ML estimates for possibly hypothetical materials (not simulated directly)

formula  symmetry  case  functional  remark  result
La0.5Y0.5InO3/BaTiO3 on KNbO3(001)  -  -  an ML model of a dielectric-dependent hybrid with spin–orbit coupling  this method failed a lab check  E<sub>c</sub>(second layer) - E<sub>c</sub>(first layer) -1.56 eV
Ba<sub>3</sub>Ti<sub>2</sub>O<sub>7</sub>  I4/mmm  Cl atom occupying an O lattice site (ClO)  ML-r2SCAN with HSE06 band edges  further charges may be stable  donor level (+1/0) above E<sub>v</sub> 3.39 eV